Machine-learning estimates, not calculations

1. Ba(110) on N-ended TaN(0001) (tungsten carbide structure): estimated r2SCAN+rVV10 (remark: this method has passed no lab check, and failed one on pairs that react) work of separation 3.59 J/m²